# ML estimates for known or invented materials (not first-principles results)

ML-r2SCAN+rVV10 run on F-43m BP(100) on P63/mmc Li3As(10-11) (remark: this method failed a lab check) finished: ideal work of separation = 1.72 J/m2
ML-r2SCAN+rVV10 run on P63/mmc AgAlO2(10-10) on R-3m Sr2NI(0001) (remark: this method failed a lab check) finished: ideal work of separation = 0.27 J/m2
ML-r2SCAN+rVV10 run on Fm-3m Pd(111) on R-3m AgScO2(0001) (remark: this method failed a lab check) finished: ideal work of separation = 1.77 J/m2
ML-r2SCAN+rVV10 run on cubic Na(110)/cubic TiRu(100) interface (remark: this method failed a lab check) finished: ideal work of separation = 1.47 J/m2